A fitted model's guesses for known or invented materials (not calculations)

[ML-r²SCAN] Ba3GeH2(2 2 1) surface (space group Cmcm): ionization potential (IP) = 2.33 eV
[ML-r2SCAN with HSE06 band edges] V2B3 deposited on N-terminated diamond(110) (remark: this method failed a lab check): n-type barrier height = 2.58 eV
[ML-HSE06 on a learned potential's paths] GeO (space group Pnma), Ge vacancy hopping, ion charge: 2, path: the easiest: activation energy for migration = 0.81 eV
[ML-r2SCAN+rVV10 with HSE06 band edges] Rh(001) on K-ended KMgF3(001) (cubic perovskite structure): n-type barrier height = 5.71 eV
[ML-r2SCAN with HSE06's shift] melt-quenched amorphous La0.58Si0.33Hf0.09O1.71 (remark: a learned potential made the glass; this method failed a lab check): predicted optical band gap Eg from the Tauc plot = 5.82 eV
[ML-r2SCAN with HSE06 band edges] Ag2ZrS3 (space group Cc), S on the Ag site (remark: further charges may be stable): (0/+) level relative to the valence band maximum = 0.60 eV
[ML-r2SCAN on a learned potential's paths] La2Th4SbMo3Ru6 (space group Pm-3n), Mo vacancy hopping, path: the easiest: activation energy for migration = 2.08 eV
[ML-r²SCAN] ScZrAs (space group P4/nmm), (001) surface: surface energy per unit area = 1.10 J/m²